Every entry in this file is a machine-learned estimate of what the listed functional would return, not a calculated or measured result. Some random noise has been added.

Within the ML-estimated HSE06 approximation, the defect-pair binding energy for a defect pair in GeO2 (P42/mnm) with an interstitial Co atom next to the B interstitial (remark: all defects neutral) takes the value -0.7 eV.
For the defect binding energy (pair and separate parts all uncharged, positive means bound) for a pair of adjacent defects in Si2N2O (Cmc21) comprising a vacant O site and one Ru atom in place of a host N atom, the ML-estimated HSE06 value is about 2.8 eV.
The pair binding energy (neutral charge states, negative if unbound) obtained with ML-estimated HSE06 for Fe on a host lattice site and a single Sb atom replacing Si on neighbouring sites in Si is 1.6 eV.
The segregation energy (negative when the best interface site is more stable than a site inside the semiconductor) obtained with ML-estimated r2SCAN for Ga on the Si sublattice sitting between the Rh film and the Si(001) surface (remark: an idealized interface) is about -0.7 eV.
For a system consisting of Cu(111)/baddeleyite-type HfO2(111) with O at a coverage of 3/4 ML between film and substrate (remark: this method failed a lab check: a work of adhesion's change between two substrates), the ML-estimated r2SCAN+rVV10 interfacial work of separation is about 0.3 J/m².
For Ru(0001) on HfO2(111) (baddeleyite structure) with Cl impurities at 4.1e14 cm⁻² between them (remark: not checked against measurements), the ML-estimated r2SCAN work of separation is 0.1 J/m².
If you need the pair binding energy for the nearest-neighbour configuration of the B_Ge substitutional defect and one Ag atom in place of a host Si atom in SiGe, ordered as zinc blende (the real alloy is random) (remark: all defects neutral), ML-estimated HSE06 gives 0.4 eV.
For the pair binding energy (energy of the isolated neutral defects minus that of the neutral pair) for an extra S atom on the monolayer captured by the Mo monovacancy in monolayer MoS2, the ML-estimated HSE06 value is about 2.8 eV.
ML-estimated r2SCAN | one W atom in an interstitial position located at the Si(001)/amorphous Al2Ti2O7 boundary (remark: an idealized interface; a learned potential made the glass) | segregation energy | 0.2 eV
In this work, the binding energy for the P_O substitutional defect adjacent to the La_Be substitutional defect in wurtzite BeO (remark: all defects neutral) at the ML-estimated HSE06 level is about 5.15 eV.
For the association energy (energy released on pairing, with all species neutral) for a single Ag interstitial paired with an extra Al atom between lattice sites at nearest-neighbour distance in θ-Al2O3, the ML-estimated HSE06 value is -1.0 eV.
The ML-estimated HSE06 value of the neutral-state binding energy for the Zn-on-Si substitution directly beside one Sc atom in an interstitial position in SiGe, ordered as zinc blende (the real alloy is random) is 2.3 eV.
